Output of a DFT surrogate for possibly hypothetical materials (not first-principles results):

When Pd5GeAs (101) (No. 123) is calculated with ML-r2SCAN meta-GGA, the vacuum work function is 4.54 eV.
When LaBiMo2Pb6O16 (No. 11) is calculated with ML-r2SCAN+rVV10, the electron effective mass m* is 1.43 m0.
When a tetragonal zinc germanium phosphide (110)/orthorhombic bismuth vanadate (010) stack is calculated with ML-r2SCAN+rVV10 with HSE06 band edges, the Ev(film) - Ev(substrate) is 2.59 eV.
We ran ML-r2SCAN meta-GGA on CaSrMgWO6 (F-43m) and found that its predicted Eg is 3.33 eV.
We ran ML-r2SCAN meta-GGA on AuBa/amorphous hafnium silicate, with 7 O/nm² at the interface (remark: a learned potential made the glass; this method failed a lab check) and found that its effective workfunction Φ_eff is 3.94 eV.
We ran ML-r2SCAN meta-GGA on SrMg2Si2O7 (No. 31) and found that its electron effective mass m* is 0.46 m0.
When Cu(IO3)2·2H2O (No. 14) is calculated with ML-r2SCAN+rVV10, the heat of formation is -0.70 eV atom⁻¹.
We ran ML-r2SCAN meta-GGA on glassy Si13.9Sn11.2Hf5.1In3.7O66 (remark: a learned potential made the glass) and found that its static relative permittivity is 9.9.
When AmTaO4 (No. 13) is calculated with ML-HSE06 hybrid DFT, the predicted Eg is 3.37 eV.
We ran ML-r2SCAN meta-GGA on Y3AgF10 (110) (No. 225) (from the bulk band edges) and found that its ionization potential (IP) is 6.31 eV.
When LiAl2TaTh2N6 (100) (No. 20) is calculated with ML-r2SCAN meta-GGA, the ionization potential (IP) is 3.13 eV.
We ran ML-r2SCAN meta-GGA on Ba3Lu4O9 (10-14) (No. 155) and found that its surface energy per unit area is 1.08 J/m².
When W3S4Se2 (P3m1) is calculated with ML-r2SCAN and r2SCAN+rVV10, the total (electronic + ionic) dielectric constant is 10.7.
We ran ML-r2SCAN+rVV10 with HSE06 band edges on a tetragonal Ca4As2O(101)/cubic germanium(111) stack and found that its Ev(film) - Ev(substrate) is -0.89 eV.
We ran ML-r2SCAN+rVV10 on the interface between tin(100) and fluorite-structured strontium fluoride (111) (remark: this method failed a lab check) and found that its work of separation is 0.30 J/m².
We ran an ML model of a dielectric-dependent hybrid+SOC on the β-Ga1.75In0.25O3/β-Al1.25In0.25Ga0.5O3 heterojunction on β-Al0.75In0.5Ga0.75O3(−201) (remark: this method failed a lab check) and found that its Ev(first layer) - Ev(second layer) is 0.26 eV.